Estimated by a model fitted to DFT

Calculations on a Ni interstitial defect paired with a C-on-O substitution in β-Ga2O3 with surrogate hybrid DFT (HSE06) (remark: shallow levels aren't counted) yield a transition level above valence band (+1/0) of 2.69 eV.

With ML-hybrid DFT (HSE06), we obtain for B on Si's site next to interstitial vanadium (V, which isn't a vacancy) in HfSiO4 (I41/amd) (remark: shallow levels aren't counted) a transition level above valence band (+2/+1) of 3.2 eV.

With ML-predicted hybrid DFT (HSE06), we obtain for Si on Al's site next to interstitial Cr in alpha-Al2O3 (R-3c) (remark: shallow levels aren't counted) a transition level above valence band (-2/-3) of 7.76 eV.

With estimated hybrid DFT (HSE06), we obtain for a Re-on-In substitution paired with an O-on-P substitution in InP (remark: shallow levels aren't counted) a transition level above valence band (0/-1) of 1.29 eV.

With ML-predicted hybrid DFT (HSE06), we obtain for a Co interstitial defect paired with an O monovacancy in monoclinic HfO2 (P21/c, #14) (remark: shallow levels aren't counted) a transition level above valence band (+4/+3) of 2 eV.

With ML-hybrid DFT (HSE06), we obtain for a K interstitial defect paired with a Si monovacancy in alpha-quartz O2Si (P3221, #154) (remark: shallow levels aren't counted) a transition level above valence band (-1/-2) of 4.85 eV.

With estimated hybrid DFT (HSE06), we obtain for Mg on Ge's site next to Y on Ge's site in α-quartz GeO2 (P3121) (remark: shallow levels aren't counted) a transition level above valence band (-1/-2) of 3.83 eV.

With ML-predicted hybrid DFT (HSE06), we obtain for a Sb-on-C substitution paired with an As-on-Si substitution in 4H-CSi (remark: shallow levels aren't counted) a transition level above valence band (+2/0) of 2.76 eV.

Calculations on Be on B's site next to Si on N's site in BN (F-43m) with estimated hybrid DFT (HSE06) (remark: shallow levels aren't counted) yield a transition level above valence band (+2/+1) of 1.23 eV.

With estimated hybrid DFT (HSE06), we obtain for a Sc-on-Mg substitution paired with a Ge-on-Mg substitution in MgO (remark: shallow levels aren't counted) a transition level above valence band (-1/-3) of 6.53 eV.

With ML-estimated hybrid DFT (HSE06), we obtain for a Cl-on-O substitution paired with a B-on-Zr substitution in zircon-type O4SiZr (remark: shallow levels aren't counted) a transition level above valence band (0/-2) of 5.63 eV.

With ML-predicted hybrid DFT (HSE06), we obtain for a Mg-on-Zr substitution paired with a Cu-on-Zr substitution in monoclinic O2Zr (remark: shallow levels aren't counted) a transition level above valence band (+1/0) of 0.55 eV.

Calculations on a Cl interstitial defect paired with a Cl interstitial defect in zinc blende SZn with ML-predicted hybrid DFT (HSE06) (remark: shallow levels aren't counted) yield a transition level above valence band (+2/+1) of 0.65 eV.

With estimated hybrid DFT (HSE06), we obtain for the Ga self-interstitial paired with a Cu-on-Ga substitution in GaN (remark: shallow levels aren't counted) a transition level above valence band (+2/+1) of 0.06 eV.

Calculations on a Fe interstitial defect paired with a Re-on-Al substitution in AlN with surrogate hybrid DFT (HSE06) (remark: shallow levels aren't counted) yield a transition level above valence band (+1/0) of 3.33 eV.

Calculations on a Li-on-Ti substitution paired with an As-on-O substitution in anatase O2Ti with ML-hybrid DFT (HSE06) (remark: shallow levels aren't counted) yield a transition level above valence band (+4/+2) of 1.94 eV.